Compound, Symmetry, Case, Method, Remark, Result
ArAl7Co7Ni7, Pbca, -, ML-r²SCAN, -, bulk modulus B_0 153 GPa
TaReB, P-62m, -, ML-r²SCAN, -, estimated band gap 0.0 eV
triclinic Ca2Cr3O8 (calcium chromium oxide), No. 2, "neutral O monovacancy (V_O), oxygen chemical potential at its upper limit", ML-r²SCAN+U, -, ΔE_f 2.8 eV
orthorhombic ScGaTe2Se, No. 36, -, ML-r²SCAN+rVV10, -, estimated band gap 0.9 eV
trigonal CrNiCuGe2 (chromium nickel copper germanide), No. 156, -, ML-r²SCAN, -, shear modulus μ 52 GPa
monoclinic Li2BeO2 (lithium beryllium oxide), No. 12, (10-1) surface plane, ML-r²SCAN, -, IP 5.0 eV
tetragonal BiCuCl4 (bismuth copper chloride), No. 91, -, ML-r²SCAN and r²SCAN+rVV10, -, low-frequency dielectric constant 12
melt-quenched amorphous Mg0.94Sc0.06O1.03, -, -, ML-r²SCAN+rVV10, a learned potential made the glass, modulus of elasticity 123 GPa